Values estimated by a neural network for real and hypothetical materials (not calculations)

crystal & method & remark & density [g/cm³] \\
\hline
amorphous aluminum hafnium strontium oxide (Hf/(Al+Hf+Sr) = 0.38, Sr/(Al+Hf+Sr) = 0.06) & ML-r2SCAN+rVV10 & a learned potential made the glass & 6.05 \\
amorphous Te-Si-Se-Ge (17 at.% Si, 17 at.% Se and 8 at.% Ge, balance Te) & ML-r2SCAN+rVV10 & a learned potential made the glass & 4.67 \\
amorphous Si84Ca12Fe4 oxide & ML-r2SCAN+rVV10 & a learned potential made the glass & 2.42 \\
amorphous Si94Y6 oxynitride with 10% N & ML-r2SCAN+rVV10 & a learned potential made the glass & 2.50 \\